Estimated by a model fitted to DFT

Crystal	Symmetry	System	Method	Result
bixbyite In2O3	Ia-3	Al on In's site next to Ca on In's site	estimated hybrid DFT (HSE06)	binding energy (positive if they attract) (Al_In(0) + Ca_In(0) → Al_In–Ca_In(0)) 0.44 eV
zinc-blende SiGe	-	Cr-vacancy pair ($\mathrm{Cr_{Si}}$–$\mathrm{V_{Ge}}$), compositionally ordered alloy	ML-hybrid DFT (HSE06)	binding energy (positive if they attract) (Fermi level at mid-gap) 1.56 eV
IGZO	P2/m	La-W pair ($\mathrm{La_{Ga}}$–$\mathrm{W_{Ga}}$), compositionally ordered alloy	estimated hybrid DFT (HSE06)	binding energy (positive if they attract) (La_Ga(0) + W_Ga(+2) → La_Ga–W_Ga(+2)) 0.17 eV
cubic cadmium telluride	-	Ag-vacancy pair ($\mathrm{Ag_{Cd}}$–$\mathrm{V_{Cd}}$)	surrogate hybrid DFT (HSE06)	binding energy (positive if they attract) (Ag_Cd(-1) + v_Cd(-1) → Ag_Cd–v_Cd(-2)) -0.05 eV
low quartz (silicon dioxide)	-	Be-C pair ($\mathrm{Be_{Si}}$–$\mathrm{C_{O}}$)	estimated hybrid DFT (HSE06)	binding energy (positive if they attract) (Be_Si(-2) + C_O(0) → Be_Si–C_O(-2)) -0.25 eV
sapphire (aluminum oxide)	-	As-Ti pair ($\mathrm{As_{O}}$–$\mathrm{Ti_{Al}}$)	ML-estimated hybrid DFT (HSE06)	binding energy (positive if they attract) (Fermi level at the conduction band's bottom) -0.11 eV
rhombohedral LaAlO3	R-3c	Li on La's site next to interstitial Li	surrogate hybrid DFT (HSE06)	binding energy (positive if they attract) (between neutral defects) 5.72 eV
ceria (cerium dioxide)	-	P-Ta pair ($\mathrm{P_{Ce}}$–$\mathrm{Ta_{Ce}}$)	ML-hybrid DFT (HSE06)	binding energy (positive if they attract) (P_Ce(-1) + Ta_Ce(-1) → P_Ce–Ta_Ce(-2)) 0.62 eV
hafnia	Pca2$_1$	Cu-Si pair ($\mathrm{Cu_{Hf}}$–$\mathrm{Si_{Hf}}$)	estimated hybrid DFT (HSE06)	binding energy (positive if they attract) (Cu_Hf(-3) + Si_Hf(0) → Cu_Hf–Si_Hf(-3)) 0.91 eV
rutile germania	P4$_2$/mnm	Ta-Be pair ($\mathrm{Ta_{Ge}}$–$\mathrm{Be_{i}}$)	estimated hybrid DFT (HSE06)	binding energy (positive if they attract) (Ta_Ge(+1) + Be_i(+2) → Ta_Ge–Be_i(+3)) -0.68 eV
ZB indium(III) phosphide	-	Fe-Li pair ($\mathrm{Fe_{i}}$–$\mathrm{Li_{i}}$)	ML-predicted hybrid DFT (HSE06)	binding energy (positive if they attract) (Fe_i(+1) + Li_i(+1) → Fe_i–Li_i(+2)) -0.18 eV
wurtzite gallium(III) nitride	-	As-Ba pair ($\mathrm{As_{N}}$–$\mathrm{Ba_{Ga}}$)	surrogate hybrid DFT (HSE06)	binding energy (positive if they attract) (between neutral defects) 0.39 eV
wurtzite zinc(II) oxide	-	Ta-Cl pair ($\mathrm{Ta_{Zn}}$–$\mathrm{Cl_{i}}$)	ML-estimated hybrid DFT (HSE06)	binding energy (positive if they attract) (Ta_Zn(+2) + Cl_i(+1) → Ta_Zn–Cl_i(+3)) -0.89 eV
beta-silicon nitride	P6$_3$/m	N vacancy complexed with the vanadium interstitial	ML-predicted hybrid DFT (HSE06)	binding energy (positive if they attract) (v_N(+1) + vanadium_i(+1) → v_N–vanadium_i(+2)) 1.29 eV
h-boron nitride	P6$_3$/mmc	F-K pair ($\mathrm{F_{i}}$–$\mathrm{K_{i}}$)	surrogate hybrid DFT (HSE06)	binding energy (positive if they attract) (F_i(+1) + K_i(+1) → F_i–K_i(+2)) -0.51 eV
4H-silicon carbide	-	O-S pair ($\mathrm{O_{C}}$–$\mathrm{S_{Si}}$)	ML-estimated hybrid DFT (HSE06)	binding energy (positive if they attract) (between neutral defects) 2.4 eV
wurtzite BeO	P63mc	Mg on Be's site next to Mo on Be's site	surrogate hybrid DFT (HSE06)	binding energy (positive if they attract) (Mg_Be(0) + Mo_Be(+2) → Mg_Be–Mo_Be(+2)) 0.01 eV
2H-tungsten diselenide	P6$_3$/mmc	Be-C pair ($\mathrm{Be_{W}}$–$\mathrm{C_{Se}}$)	surrogate hybrid DFT (HSE06)	binding energy (positive if they attract) (Fermi level at mid-gap) 0.01 eV
2H-molybdenum disulphide	-	Cl-Li pair ($\mathrm{Cl_{S}}$–$\mathrm{Li_{Mo}}$)	ML-predicted hybrid DFT (HSE06)	binding energy (positive if they attract) (Cl_S(0) + Li_Mo(-2) → Cl_S–Li_Mo(-2)) 2.03 eV
diamond cubic silicon	-	Au-Au pair ($\mathrm{Au_{Si}}$–$\mathrm{Au_{Si}}$)	ML-predicted hybrid DFT (HSE06)	binding energy (positive if they attract) (Au_Si(0) + Au_Si(+1) → Au_Si–Au_Si(+1)) 1.45 eV
cubic scandia	Ia-3	Li-S pair ($\mathrm{Li_{Sc}}$–$\mathrm{S_{O}}$)	surrogate hybrid DFT (HSE06)	binding energy (positive if they attract) (between neutral defects) 4.05 eV
zinc-blende gallium(III) phosphide	-	C-C pair ($\mathrm{C_{Ga}}$–$\mathrm{C_{P}}$)	ML-hybrid DFT (HSE06)	binding energy (positive if they attract) (between neutral defects) 2.4 eV
beta-gallium(III) oxide	C2/m	Ba-Te pair ($\mathrm{Ba_{Ga}}$–$\mathrm{Te_{O}}$)	ML-predicted hybrid DFT (HSE06)	binding energy (positive if they attract) (Ba_Ga(+1) + Te_O(+2) → Ba_Ga–Te_O(+3)) 2.85 eV
zinc-blende gallium(III) arsenide	-	Sb-As pair ($\mathrm{Sb_{Ga}}$–$\mathrm{As_{i}}$)	ML-estimated hybrid DFT (HSE06)	binding energy (positive if they attract) (Fermi level at mid-gap) 0.57 eV
sinoite (disilicon dinitride oxide)	-	Lu-vacancy pair ($\mathrm{Lu_{Si}}$–$\mathrm{V_{Si}}$)	ML-estimated hybrid DFT (HSE06)	binding energy (positive if they attract) (Lu_Si(-1) + v_Si(-3) → Lu_Si–v_Si(-4)) -0.53 eV
monoclinic zirconium dioxide	-	C-vacancy pair ($\mathrm{C_{Zr}}$–$\mathrm{V_{Zr}}$)	ML-hybrid DFT (HSE06)	binding energy (positive if they attract) (C_Zr(+1) + v_Zr(0) → C_Zr–v_Zr(+1)) 1.1 eV
B1 magnesia	-	Zr-Co pair ($\mathrm{Zr_{Mg}}$–$\mathrm{Co_{i}}$)	estimated hybrid DFT (HSE06)	binding energy (positive if they attract) (Fermi level at mid-gap) -0.8 eV
zinc-blende gallium antimonide	-	Ga-Nb pair ($\mathrm{Ga_{Sb}}$–$\mathrm{Nb_{Ga}}$)	surrogate hybrid DFT (HSE06)	binding energy (positive if they attract) (Ga_Sb(-1) + Nb_Ga(0) → Ga_Sb–Nb_Ga(-1)) 0.36 eV
cuprite (copper(I) oxide)	-	K-Mn pair ($\mathrm{K_{i}}$–$\mathrm{Mn_{i}}$)	estimated hybrid DFT (HSE06)	binding energy (positive if they attract) (K_i(+1) + Mn_i(0) → K_i–Mn_i(+1)) 0.16 eV
zinc-blende ZnS	-	Y-Cu pair ($\mathrm{Y_{Zn}}$–$\mathrm{Cu_{i}}$)	ML-hybrid DFT (HSE06)	binding energy (positive if they attract) (Fermi level at the conduction band's bottom) 0.72 eV
sphalerite zinc(II) selenide	-	H-K pair ($\mathrm{H_{i}}$–$\mathrm{K_{i}}$)	ML-estimated hybrid DFT (HSE06)	binding energy (positive if they attract) (between neutral defects) 1.95 eV
alpha-calcium fluoride	-	Mg-Mo pair ($\mathrm{Mg_{Ca}}$–$\mathrm{Mo_{Ca}}$)	ML-hybrid DFT (HSE06)	binding energy (positive if they attract) (Fermi level at the conduction band's bottom) 0.18 eV